crystal & symmetry & theory & crystal density [g/cm³] \\
\hline
tetragonal O4 Se1 Zr1 & I4$_{1}$md & ML-DFT (r2SCAN) & 4.64 \\